* monolayer InSe on Cr(110): ML-r²SCAN+rVV10 work of adhesion W_adh for rigid separation 4.02 J m⁻²
* Pb (100)/1L PbI2 junction: ML-r²SCAN+rVV10 work of adhesion W_adh for rigid separation 0.22 J m⁻²
* monolayer HfS2 on As(01-12): ML-r²SCAN+rVV10 work of adhesion W_adh for rigid separation 0.34 J m⁻²
* Co (10-10)/1L PdSe2 junction: ML-r²SCAN+rVV10 work of adhesion W_adh for rigid separation 3.57 J m⁻²
* monolayer antimonene on Ag(111): ML-r²SCAN+rVV10 work of adhesion W_adh for rigid separation 0.90 J m⁻²
* Tl (0001)/1L HfSe2 junction: ML-r²SCAN+rVV10 work of adhesion W_adh for rigid separation 0.55 J m⁻²
* Re (0001)/1L MoSi2N4 junction: ML-r²SCAN+rVV10 work of adhesion W_adh for rigid separation 0.48 J m⁻²
* Au (111)/1L arsenene junction: ML-r²SCAN+rVV10 work of adhesion W_adh for rigid separation 0.85 J m⁻²
* As (0001)/1L SnS2 junction: ML-r²SCAN+rVV10 work of adhesion W_adh for rigid separation 0.30 J m⁻²
* monolayer HfSe2 on Ir(100): ML-r²SCAN+rVV10 work of adhesion W_adh for rigid separation 1.54 J m⁻²
* monolayer PdSe2 on Ru(0001): ML-r²SCAN+rVV10 work of adhesion W_adh for rigid separation 3.44 J m⁻²
* TaC (100)/1L SnSe2 junction: ML-r²SCAN+rVV10 work of adhesion W_adh for rigid separation 1.24 J m⁻²
* monolayer GaS on TiSe2: ML-r²SCAN+rVV10 work of adhesion W_adh for rigid separation 0.25 J m⁻²
* Ag (110)/1L ZrSe2 junction: ML-r²SCAN+rVV10 work of adhesion W_adh for rigid separation 0.89 J m⁻²
* Mg (10-10)/1L WSSe (S side down) junction: ML-r²SCAN+rVV10 work of adhesion W_adh for rigid separation 0.56 J m⁻²
* Td-MoTe2/1L MoSi2N4 junction: ML-r²SCAN+rVV10 work of adhesion W_adh for rigid separation 0.27 J m⁻²